# Surrogate-model predictions for possibly hypothetical materials (not calculations)

ML-DFT-r2SCAN predicts that the (20-21) surface plane of hexagonal calcium cyanamide (space group P63/mmc) has an IP of 4.75 eV.